ML-r2SCAN predicts that amorphous Sb28Si29S32Te11 (remark: a learned potential made the glass) has a zero-frequency dielectric constant of 13.4.
ML-HSE06 with spin–orbit coupling predicts that the GaSb/Mg₀.₀₆₂₅Cd₀.₉₃₇₅Se heterojunction on a (001) GaSb substrate (remark: this method failed a lab check) has a CBO (second layer − the first layer) of -0.58 eV.
ML-r2SCAN predicts that Cu2ZnI4 (space group I-42m) (remark: without LO-TO splitting) has a top zone-centre optical mode of 177 cm-1.
ML-HSE06 with spin–orbit coupling gives the Hg₀.₂₅Zn₀.₄₃₇₅Mg₀.₃₁₂₅S₀.₀₆₂₅Se₀.₅₆₂₅Te₀.₃₇₅/InP heterojunction on a (110) GaAs substrate (remark: this method failed a lab check) a VBO (first layer − the second layer) of 0.08 eV.
ML-PBEsol with spin–orbit coupling predicts that MnFe2Rh9 (space group P4/mmm) has a room-temperature resistivity of 23.2 μΩ·cm.
ML-r2SCAN with HSE06 band edges predicts that a Ta₃Sn contact to AlP(001) (remark: this method failed a lab check) has a φ_Bn of 0.64 eV.
ML-r2SCAN+U gives NiAl₃V₄O₁₆ (space group Pc) a bulk modulus of 110 GPa.
ML-r2SCAN+rVV10 predicts that a (211) slab of Ti₄Si₂Ru₃C₃ (space group Fm3̄m) has a vacuum work function of 4.04 eV.
ML-r2SCAN gives amorphous SiO₂/HfO₂ with a mixed-oxide dipole layer (75% Zr, 25% Ac) (remark: a learned potential made the glass; this method failed a lab check; the HfO2 is largely crystalline) a V_th shift of -0.268 V.
ML-DD-r2SCANH predicts that Rb₂SmReN₄ (space group Pc) (remark: 4f levels left out) has a predicted energy gap of 3.70 eV.
ML-r2SCAN+rVV10 predicts that the (0001) surface of YCuZn6 (space group R-3m) has a specific surface energy of 1.41 J/m².
ML-r2SCAN with hybrid band edges predicts that the Ta₀.₅In₀.₅O₁.₇₁N₀.₁₉/InAs insulator-semiconductor interface (remark: a learned potential made the glass; this method failed a lab check) has a CBO (insulator − the semiconductor) of 1.93 eV.
ML-r2SCAN+rVV10 gives 1L-α-In₂Se₃ (tetrahedral In down) supported on IrTe₂ a work of adhesion W_adh for rigid separation of 0.28 J/m².
ML-r2SCAN+rVV10 with HSE06 band edges gives the Sb₂O₃(100) (valentinite type)–Ti(0001) interface a φ_Bn of 1.02 eV.
ML-r2SCAN+rVV10 predicts that C₂₂H₁₈F₄Re₂N₂S₂ (space group P1̄) has a formation enthalpy of -0.20 eV/atom.
ML-HSE06 with spin–orbit coupling gives Mg0.25Zn0.75O/Mg0.25Cd0.0625Zn0.6875O on ZnO(0001) (remark: this method failed a lab check) a CBO (second layer − the first layer) of -0.18 eV.
ML-HSE06 with spin–orbit coupling gives the CdTe/Cd₀.₉₃₇₅Zn₀.₀₆₂₅Te heterojunction on a (001) CdTe substrate (remark: this method failed a lab check) a VBO (first layer − the second layer) of -0.01 eV.
ML-r2SCAN predicts that CaZn₂TeO₆ (space group R3) (for T = 300 K) has an isotopically pure κ_ph of 2.13 W/(m K).
ML-r2SCAN gives SiAlON glass (26.9 at.% Si, 10.5 at.% Al, 48.8 at.% O and 13.8 at.% N) (remark: a learned potential made the glass) a predicted band gap including tail states of 3.92 eV.
ML-r2SCAN+rVV10 with HSE06 band edges gives 1L-SnSe supported on Pb(111) (remark: this method failed a lab check) a φ_Bn of 0.59 eV.
ML-r2SCAN with HSE06 band edges gives As on Te's site in CoSbTe (space group Pbca) (in the growth that favours it most) (remark: further charges may be stable) a defect formation energy at mid-gap of 0.44 eV.
ML-r2SCAN+rVV10 gives amorphous Mo63La37 oxide (remark: a learned potential made the glass) a dens. of 5.52 g/cc.
ML-r2SCAN predicts that K3NaSiTc2O10 (space group C2/m) has a formation enthalpy of -2.07 eV/atom.
ML-r2SCAN+rVV10 predicts that In-Ga-Ge-O glass (cation ratio In:Ga:Ge = 80:14:6) (remark: a learned potential made the glass) has a formation energy per atom of -1.81 eV/atom.